Estimates for ideal, clean interfaces

surrogate r2SCAN+rVV10 predicts that the cubic iron(II,III) oxide (100)/tetragonal titanium aluminide (001) interface has an ideal work of separation (W_sep) of 3.9 J/m^2.
surrogate r2SCAN+rVV10 gives the orthorhombic vanadium monoboride (010)/cubic strontium selenide (100) interface (remark: this method failed a lab check: work of separation) an ideal work of separation (W_sep) of 1.31 J/m^2.
surrogate r2SCAN+rVV10 gives Pm-3m SrHg(110) on P21/c LaTaO4(001) (remark: this method failed a lab check: work of separation) an ideal work of separation (W_sep) of 1.24 J/m^2.
surrogate r2SCAN+rVV10 gives the cubic MgPd(110)/cubic LaMg2(111) interface an ideal work of separation (W_sep) of 2.11 J/m^2.
surrogate r2SCAN+rVV10 predicts that Fm-3m Ni(111) on P63/mcm Sc5Si3(0001) has an ideal work of separation (W_sep) of 3.64 J/m^2.
surrogate r2SCAN+rVV10 predicts that the body-centered cubic potassium(110)/sulvanite-type copper vanadium selenide (100) interface (remark: this method failed a lab check: work of separation) has an ideal work of separation (W_sep) of 1.1 J/m^2.
surrogate r2SCAN+rVV10 predicts that the tetragonal Ba2ZrO4(001)/tetragonal AlGaAs2(100) [zincblende (110)] interface has an ideal work of separation (W_sep) of 0.83 J/m^2.
surrogate r2SCAN+rVV10 predicts that the cubic SrMg(111)/hexagonal perovskite Ba5Ta4O15(0001) interface (remark: this method failed a lab check: work of separation) has an ideal work of separation (W_sep) of 1.74 J/m^2.